Surrogate-model predictions (not calculations):

[ML-r2SCAN] NiGeTe (space group Pbca): total magnetic moment per atom = 0.000 μB/atom
[ML-r2SCAN] Cu6Pd2PtO12 (space group P-1): vib. free energy (100 K) = 64.0 meV/atom
[ML-r2SCAN] MnFe8Ir10Ru (space group P42/m): Pugh ratio (K/G) = 2.06
[ML-r2SCAN] Sr7B2Ir2Se3 (space group I4mm): bandgap calculated with spin–orbit coupling (SOC) = 0.00 eV
[ML-r2SCAN] HfTiRu (space group Amm2): small-sphere absorption in water over the 700–1350 nm range = 4.01 μm²/μm³
[ML-r2SCAN shifted to the HSE06 gap] Tl2Ga2Sb2O7 (space group P-1): photovoltaic efficiency limit of a 0.5 μm film from direct optical transitions = 0.2 %
[ML-r2SCAN] BaAgGe (space group P4/nmm): E-modulus = 43.2 GPa
[ML-r2SCAN] Al12Co2Mo (space group C2): P-wave velocity VP = 7.47 km/s
[ML-r2SCAN+U shifted to the HSE06 gap] CsGdNiO3 (space group Cmcm): c-axis refractive index at 589 nm = 1.96
[ML-r2SCAN] MgHf(BO3)2 (space group R-3): below-gap reflectance = 0.084
[ML-r2SCAN+rVV10] Li8Bi7SbO12 (space group Pmmm): volume = 14.9 Å³ per atom
[ML-r2SCAN+rVV10] Cs2SnBr5F (space group I4mm): E_CB2 − E_CB1 = 3.69 eV
[ML-r2SCAN] Ba8Ag2Mg3 (space group Cmmm): maximum ρλ over the transport axes = 39.9 ×10⁻¹⁶ Ω m²
[ML-r2SCAN] La8AlGaBi2 (space group C2/c): total magnetic moment per atom = 0.195 μB/atom
[ML-r2SCAN] Zr2Ni2GeSi (space group Pmc21): elastic constant C12 = 117 GPa
[ML-r2SCAN+rVV10] TlCuCdSiS4 (space group P31): E_coh with spin-orbit coupling = 3.62 eV atom⁻¹